# Estimates from a network trained on simulations for materials that may not exist (not calculations)

formula & theory & remark & density ρ [g/cm3] \\
\hline
amorphous ITO (Sn:In = 84:16) & ML-r²SCAN+rVV10 & a learned potential made the glass & 6.63 \\
amorphous As10Ge13Te77 & ML-r²SCAN+rVV10 & a learned potential made the glass & 5.46 \\
amorphous tantalum zirconium hafnium oxide (Ta₀.₄₂Zr₀.₃₃Hf₀.₂₅O₂.₂₁) & ML-r²SCAN+rVV10 & a learned potential made the glass & 7.52 \\
amorphous indium hafnium gallium oxide (In₀.₆₇Hf₀.₁₈Ga₀.₁₅O₁.₅₉) & ML-r²SCAN+rVV10 & a learned potential made the glass & 7.17 \\
amorphous Se-Sb-Ga (32 at.% Sb and 31 at.% Ga, balance Se) & ML-r²SCAN+rVV10 & a learned potential made the glass & 5.35 \\
amorphous S-Te-As (29 at.% Te and 23 at.% As, balance S) & ML-r²SCAN+rVV10 & a learned potential made the glass & 3.95 \\
amorphous Zn93Hf7 oxide & ML-r²SCAN+rVV10 & a learned potential made the glass & 5.97 \\
amorphous hafnium magnesium yttrium oxide (Hf₀.₅₆Mg₀.₃₉Y₀.₀₅O₁.₅₈₅) & ML-r²SCAN+rVV10 & a learned potential made the glass & 7.41 \\
Co-Fe-P-B glass (34 at.% Fe, 12 at.% P and 12 at.% B, balance Co) & ML-r2SCAN meta-GGA & a learned potential made the glass & 7.63 \\
amorphous La-Sr-O (cation ratio La:Sr = 86:14) & ML-r²SCAN+rVV10 & a learned potential made the glass & 5.92 \\
W-Hf glass (21 at.% Hf, balance W) & ML-r2SCAN meta-GGA & a learned potential made the glass & 16.55 \\
W-Nb glass (34 at.% Nb, balance W) & ML-r2SCAN meta-GGA & a learned potential made the glass & 14.91 \\
amorphous Ge/Zr-doped SiO₂ (11 cation % Ge and 9 cation % Zr) & ML-r²SCAN+rVV10 & a learned potential made the glass & 2.59 \\
Fe-Mo-B glass (26 at.% Mo and 22 at.% B, balance Fe) & ML-r2SCAN meta-GGA & a learned potential made the glass & 8.13 \\
amorphous AlLaTiON (36.1 at.% Al, 10.3 at.% La, 2.4 at.% Ti, 4.6 at.% O and 46.6 at.% N) & ML-r²SCAN+rVV10 & a learned potential made the glass & 4.13 \\
amorphous tantalum indium oxide (Ta₀.₆₄In₀.₃₆O₂.₁₄) & ML-r²SCAN+rVV10 & a learned potential made the glass & 7.58 \\